ML estimates for real and hypothetical materials

ML-r²SCAN with HSE06 band edges predicts that nitrogen on the phosphorus site (NP) in SrCaZnP2 in Cmc2_1 (at the defect's most favorable μ limit) (remark: further charges may be stable) has an energy of defect formation with the Fermi level at the gap centre of 1.55 eV.
ML-r²SCAN with HSE06 band edges gives chlorine on the oxygen site (ClO) in Sn(SeO3)2 in P2_1/c (at the defect's most favorable μ limit) (remark: further charges may be stable) an energy of defect formation with the Fermi level at the gap centre of 1.84 eV.
ML-r²SCAN with HSE06 band edges predicts that aluminum on the zinc site (AlZn) in SrZnO2 in Pnma (at the defect's most favorable μ limit) (remark: further charges may be stable) has an energy of defect formation with the Fermi level at the gap centre of -0.33 eV.
ML-r²SCAN with HSE06 band edges predicts that a tellurium-on-silicon antisite defect (TeSi) in BaSiTeO6 in P312 (at the defect's most favorable μ limit) (remark: further charges may be stable) has an energy of defect formation with the Fermi level at the gap centre of 0.88 eV.
ML-r²SCAN with HSE06 band edges gives a zinc vacancy (VZn) in Mg2ZnN2 in I4/mmm (at the defect's most favorable μ limit) (remark: further charges may be stable) an energy of defect formation with the Fermi level at the gap centre of 2.79 eV.
ML-r²SCAN with HSE06 band edges gives N on O's site in Sr29Sm2O32 in P-3m1 (in the growth that favours it most) (remark: further charges may be stable) an energy of defect formation with the Fermi level at the gap centre of 1.41 eV.
an ML model of the study of a defect (r²SCAN+rVV10, against HSE06's band edges) gives interstitial Se in MgIn2SnAs4 in I-42m (remark: further charges may be stable) a defect formation energy (DFE) with E_F at the center of the band gap, under defect-favoring growth conditions of 2.52 eV.
ML-r²SCAN with HSE06 band edges gives cobalt on the gallium site (CoGa) in Ga2GeO5 in Cmcm (at the defect's most favorable μ limit) (remark: further charges may be stable) an energy of defect formation with the Fermi level at the gap centre of 0.35 eV.